Estimates for ideal, clean interfaces

formula	method	remark	result
cubic Ca (100)/cubic GaAs (110) junction	surrogate r2SCAN+rVV10	this method failed a lab check: work of separation	ideal work of separation (W_sep) 1.79 J/m²
hexagonal LaGa2 (0001)/cubic LiBr (110) junction	surrogate r2SCAN+rVV10	this method failed a lab check: work of separation	ideal work of separation (W_sep) 0.78 J/m²
P63/mmc ScTe(10-13) on Im-3m W(110)	surrogate r2SCAN+rVV10	-	ideal work of separation (W_sep) 2.67 J/m²
cubic ScAl3 (110)/cubic MgAu (111) junction	surrogate r2SCAN+rVV10	-	ideal work of separation (W_sep) 2.47 J/m²
Pnma GaO2H(100) on I4/mmm Ba2ZrO4(001)	surrogate r2SCAN+rVV10	-	ideal work of separation (W_sep) 0.92 J/m²
Be(0001) on B-ended MgB2(0001) (aluminium diboride structure)	surrogate r2SCAN+rVV10	this method has passed no lab check, and failed one on pairs that react	separation work 4.32 J/m²
Pm-3m Ni3Si(100) on Fm-3m AgCl(100)	surrogate r2SCAN+rVV10	this method failed a lab check: work of separation	ideal work of separation (W_sep) 1.71 J/m²
hexagonal AuSn (0001)/SiC (100) [F-43m] junction	surrogate r2SCAN+rVV10	this method failed a lab check: work of separation	ideal work of separation (W_sep) 3.64 J/m²
cubic Mo3Ge (100)/tetragonal WB (001) junction	surrogate r2SCAN+rVV10	-	ideal work of separation (W_sep) 4.04 J/m²
hexagonal Re (0001)/hexagonal WC (11-20) junction	surrogate r2SCAN+rVV10	-	ideal work of separation (W_sep) 5.17 J/m²
Ba(110) on ZrO2(101) (tetragonal zirconia structure)	surrogate r2SCAN+rVV10	this method failed a lab check: a work of adhesion's change between two substrates	separation work 0.96 J/m²
L10 MnPt (101)/tetragonal CrO2 (100) junction	surrogate r2SCAN+rVV10	-	ideal work of separation (W_sep) 2.42 J/m²
tetragonal Hf5Te4 (110)/B2 YAg (110) junction	surrogate r2SCAN+rVV10	-	ideal work of separation (W_sep) 1.55 J/m²
cubic V3Ge (110)/tetragonal AlGaAs2 (100) [zincblende (110)] junction	surrogate r2SCAN+rVV10	this method failed a lab check: work of separation	ideal work of separation (W_sep) 3.43 J/m²
hexagonal NbN (10-10)/chalcopyrite CuBS2 (103) junction	surrogate r2SCAN+rVV10	this method failed a lab check: work of separation	ideal work of separation (W_sep) 0.71 J/m²
Os (0001)–TaB (101) (CrB type) interface	surrogate r2SCAN+rVV10	this method has passed no lab check, and failed one on pairs that react	separation work 5.21 J/m²
rutile RuO2 (100)/monoclinic NdSe2 (100) junction	surrogate r2SCAN+rVV10	this method failed a lab check: work of separation	ideal work of separation (W_sep) 1.11 J/m²
cubic VN (100)/half-Heusler LiAlGe (110) junction	surrogate r2SCAN+rVV10	this method failed a lab check: work of separation	ideal work of separation (W_sep) 1.2 J/m²
Pt3Sn (111)–B-terminated MgB2 (0001) (aluminium diboride type) interface	surrogate r2SCAN+rVV10	this method has passed no lab check, and failed one on pairs that react	separation work 3.42 J/m²
tetragonal CuAu (001)/orthorhombic LaAsTe (001) junction	surrogate r2SCAN+rVV10	this method failed a lab check: work of separation	ideal work of separation (W_sep) 1.95 J/m²
CaCu5-type ThIr5 (11-21)/hexagonal Pt2B (0001) junction	surrogate r2SCAN+rVV10	-	ideal work of separation (W_sep) 3.87 J/m²
Pm-3m TbMg(100) on P4/nmm PbBrF(001)	surrogate r2SCAN+rVV10	this method failed a lab check: work of separation	ideal work of separation (W_sep) 2 J/m²
orthorhombic Ti3B4 (001)/β-Mo2N (100) junction	surrogate r2SCAN+rVV10	-	ideal work of separation (W_sep) 3.56 J/m²
orthorhombic Ir3Si4 (100)/cubic LaS (100) junction	surrogate r2SCAN+rVV10	-	ideal work of separation (W_sep) 1.76 J/m²
cubic TmMg (100)/tetragonal AgYTe2 (100) junction	surrogate r2SCAN+rVV10	this method failed a lab check: work of separation	ideal work of separation (W_sep) 1.89 J/m²
Fm-3m YB12(100) on I4/mmm SrO2(001)	surrogate r2SCAN+rVV10	this method failed a lab check: work of separation	ideal work of separation (W_sep) 3.59 J/m²
La (111)–Ta2C (0001) (anti-CdI2 type) interface	surrogate r2SCAN+rVV10	this method has passed no lab check, and failed one on pairs that react	separation work 3.06 J/m²
hexagonal MoC (10-11)/cubic Rb2Te (111) junction	surrogate r2SCAN+rVV10	this method failed a lab check: work of separation	ideal work of separation (W_sep) 0.57 J/m²
cubic HfRu (100)/orthorhombic InGaN2 (010) [wurtzite (10-10)] junction	surrogate r2SCAN+rVV10	this method failed a lab check: work of separation	ideal work of separation (W_sep) 3.34 J/m²
R-3c LaCuO3(11-20) on P4/nmm SnO(001)	surrogate r2SCAN+rVV10	this method failed a lab check: work of separation	ideal work of separation (W_sep) 1.22 J/m²
antifluorite Rh2P (110)/trigonal La2O3 (01-11) junction	surrogate r2SCAN+rVV10	this method failed a lab check: work of separation	ideal work of separation (W_sep) 1.02 J/m²
hexagonal Cd (10-11)/tetragonal CdSnAs2 (110) junction	surrogate r2SCAN+rVV10	this method failed a lab check: work of separation	ideal work of separation (W_sep) 1.06 J/m²